Estimates from a network trained on simulations for possibly hypothetical materials (not simulated directly):

We ran ML-DFT-r2SCAN on Sb2GaSe3 (Cc) and found that its hydrostatic bulk modulus is 20 GPa. We ran ML-r2SCAN+U on BaSrSc2O5 (P4/mmm) and found that its hydrostatic bulk modulus is 119 GPa. We ran ML-DFT-r2SCAN on MgSc2Zn2BiF18 (C2/m) and found that its hydrostatic bulk modulus is 54 GPa. We ran ML-DFT-r2SCAN on La3Ni4Ga2 (C2/m) and found that its hydrostatic bulk modulus is 79 GPa. When rhombohedral H3Mn17Y2 (R-3m) is calculated with ML-DFT-r2SCAN, the hydrostatic bulk modulus is 71 GPa. We ran ML-DFT-r2SCAN on tetragonal ScSiSm (I4/mmm) and found that its hydrostatic bulk modulus is 74 GPa. We ran ML-DFT-r2SCAN on LaNiRu (Imma) and found that its hydrostatic bulk modulus is 130 GPa. We ran ML-DFT-r2SCAN on cubic Ge6O40Th5Ti9 (P213) and found that its hydrostatic bulk modulus is 181 GPa. When trigonal Ag8Pd3PtTl (P-3m1) is calculated with ML-DFT-r2SCAN, the hydrostatic bulk modulus is 117 GPa. When tetragonal Br5CsGe2 (I4/mcm) is calculated with ML-r2SCAN+rVV10, the hydrostatic bulk modulus is 13 GPa. When trigonal MoSnZn2 (P-3m1) is calculated with ML-DFT-r2SCAN, the hydrostatic bulk modulus is 117 GPa. We ran ML-r2SCAN+rVV10 on triclinic C12H8ClCuN2 (P-1) and found that its hydrostatic bulk modulus is 11 GPa. When trigonal K6Mo4O19Sn2Th (P31m) is calculated with ML-DFT-r2SCAN, the hydrostatic bulk modulus is 37 GPa. We ran ML-DFT-r2SCAN on trigonal MgPt2Sc2Sr (P-3m1) and found that its hydrostatic bulk modulus is 64 GPa. We ran ML-r2SCAN+U on triclinic MgO5PV (P-1) and found that its hydrostatic bulk modulus is 120 GPa. We ran ML-r2SCAN+rVV10 on monoclinic As4Ba3Sn2 (P21/c) and found that its hydrostatic bulk modulus is 38 GPa.